Predictions of a model fitted to DFT for possibly hypothetical materials:

Compound; Symmetry; Functional; Remark; Result
SrHfN2; P4/nmm; ML-r²SCAN; -; electron effective mass in the ab plane 0.280 mₑ
Pnma Sr₃GeO(100) with a Pm3̄m MgAg(111) overlayer; -; ML-r2SCAN+rVV10; -; smallest cross-interface atomic separation 2.55 angstrom
P4/nmm PrOBr(001) with a Cmcm ZrSi₂(001) overlayer; -; ML-r2SCAN+rVV10 with HSE06 band edges; "this method failed a lab check; 4f levels left out"; p-SBH 3.67 eV
CaNa₂F₁₂; P4̄m2, tetragonal; ML-r²SCAN; -; electronic band gap at the r2SCAN level without SOC 1.80 eV
Pd₆CuPt₂; C2/m, monoclinic; ML-r²SCAN; -; quasi-static Q_LSPR (−ε1/ε2) at 633 nm 0.95
Ag₂CrSi; I4/mmm, tetragonal; ML-r²SCAN; -; volumetric mass density 7.82 g cm⁻³
Y₂ZrRh₂; Immm, orthorhombic; ML-r²SCAN; -; ε2 at 1 eV excluding the intraband (Drude) term 34.1
InGeS₃; P3̄1m, trigonal; ML-r2SCAN+rVV10; -; F_vib(100 K) 35.7 meV per atom
Sr2Ca2Mo3W3O16; Cmcm; ML-r2SCAN+U shifted to the HSE06 gap; -; birefringence (λ = 589 nm) 0.52
YMgPtO; F4̄3m, cubic; ML-r²SCAN; -; electronic density of states at the Fermi level N(EF) 0.342 per eV per atom
Ag₃SbS₃; Cmc2₁, orthorhombic; ML-r²SCAN; -; longitudinal piezoelectric e constant maximised over direction 0.57 C m⁻²
Ca21CoAs14P2; Ia-3; ML-r²SCAN; -; Young modulus 55 GPa
Zr₁₂Rb₁₁AtN₂O; P1̄, triclinic; ML-r2SCAN+rVV10; -; estimated minimum direct band gap with spin-orbit coupling 0.47 eV
ZnAuI₅; P1̄, triclinic; ML-r2SCAN shifted to the HSE06 gap; -; νd 5.86
Bi₂SiTeO₈; P1̄, triclinic; ML-r2SCAN + SOC; -; conduction-band spin splitting 0.0 meV
La₆BiTePSe₃; Pm, monoclinic; ML-r2SCAN+rVV10; -; volumetric mass density 6.55 g cm⁻³
LiCa₂RhH₅; P4/mmm, tetragonal; ML-r²SCAN; -; luminous transmittance T_lum for a 10 nm thin film 89 %
Pd₃InC; Pm3̄m, cubic; ML-r²SCAN; -; Debye characteristic temperature 267 K
SrZn₅; Cmmm, orthorhombic; ML-r²SCAN; -; reflectivity (450 nm) 68.4 %
ordered RuAs₀.₅P₁.₅; Pm, monoclinic; ML-HSE; -; Δn 0.382
Ca2PtO4; Cmmm; ML-r²SCAN; -; total infrared intensity 3923 km/mol
LaSc(SbO4)2; I-4m2; ML-r²SCAN; -; max. coupling kt² 0.73 %
Al₂ICo₃; R3̄m, rhombohedral; ML-r²SCAN; -; absorptive part ε2 of the complex permittivity for 633 nm light 18.2
Na₃Ir₄Ge₄; I4̄3m, cubic; ML-r²SCAN; -; shear wave velocity 2.16 km/s
Na₆Be₄O(CO₃)₆; R3̄, rhombohedral; ML-r2SCAN shifted to the HSE06 gap; -; E_onset (direct absorption, α = 1/μm) 7.59 eV
R3̄m CuGaO₂(011̄2) with a F4̄3m InAs(110) overlayer; -; ML-r2SCAN+rVV10; -; dipole potential step across the interface 0.02 eV
clinopyroxene CaFeSi₂O₆; -; ML-r2SCAN+U; -; F_vib(50 K) 85.4 meV per atom
NbAl₂V₆FeCu₁₀; C2, monoclinic; ML-r²SCAN; -; K 154 GPa
CdNi(SeO₄)₂; R3m, rhombohedral; ML-r2SCAN+U; -; electron effective mass in the ab plane 0.42 mₑ
C₂₂H₃₈N₂O₆S₂; P1̄, triclinic; ML-r2SCAN + SOC; -; r2SCAN band gap with spin-orbit coupling 4.18 eV
Yb₂Pd₃PtGe₄; P4̄m2, tetragonal; ML-r²SCAN; -; αs (opaque sample) 33.7 %
Rb₂MgMnH₆; P3̄m1, trigonal; ML-r2SCAN shifted to the HSE06 gap; -; birefringence (λ = 589 nm) 0.123